Approximate values from a learned model:

When Hf2Sn5PH5O9 (P-1, triclinic) is calculated with ML-r2SCAN+rVV10, the hole effective mass is 1.75 m_e.
We ran ML-r2SCAN on Tl3Cu on a-Al2O3 (remark: a learned potential made the glass) and found that its unrelaxed interfacial separation energy per unit area is 0.28 J/m².
We ran ML-r2SCAN on a dilute Al solute in La (P63/mmc) and found that its solution energy referenced to the solute's elemental chemical potential is -0.65 eV.
We ran ML-r2SCAN on LiLa4Zn3 (I4/mmm, tetragonal) and found that its predicted band gap is 0.00 eV.
We ran ML-r2SCAN on Mg3Al6Ga6CoPd12 (Pm, monoclinic) and found that its K0 is 135 GPa.
We ran ML-r2SCAN+rVV10 with HSE06 band edges on monoclinic AlGa3N4 (010) [wurtzite (11-20)] grown on tetragonal Pb2ZrTiO6 (100) [perovskite (110)] and found that its valence band offset ΔEv (positive if lower in Pb2ZrTiO6) is 0.39 eV.
When amorphous Ta61Cu25Zr14 oxide is calculated with ML-r2SCAN+rVV10 (remark: a learned potential made the glass), the density is 7.21 g/cm³.
When TaSn(110) (P213, cubic) is calculated with ML-r2SCAN, the WF is 4.58 eV.
We ran ML-r2SCAN on BP3N6 (P1, triclinic) and found that its G-modulus is 145 GPa.
When NaCuSb (P63mc) is calculated with ML-r2SCAN, the resistivity ρ at 300 K is 23.8 uOhm cm.
We ran ML-r2SCAN on Zn4Se3S (P-43m, cubic) and found that its G-modulus is 31.2 GPa.
We ran ML-r2SCAN+rVV10 on Gd2SnBr2 (R-3m) and found that its predicted band gap is 0.16 eV.